{"formula": "PdBi2/single-layer BiOI junction", "xc": "ML-r2SCAN+rVV10 with HSE06 band edges", "remark": "this method failed a lab check", "Ec − EF at the interface [eV]": -0.5}
{"formula": "triclinic Cu16Ga15BPo16Se16", "sg": "P1, no. 1", "xc": "ML-r2SCANh", "formation energy per atom [eV per atom]": -0.4}
{"formula": "K0.5Na0.5NbO3/LaScO3 heterostructure (substrate: NdGaO3(001))", "xc": "an ML model of a dielectric-dependent hybrid + SOC", "remark": "this method failed a lab check", "conduction-band edge of LaScO3 above that of K0.5Na0.5NbO3 [eV]": 3.2}
{"formula": "NiSi", "sg": "P63/mmc", "case": "neutral Si vacancy, Si-rich", "xc": "ML-DFT-r2SCAN", "formation enthalpy [eV]": 1.8}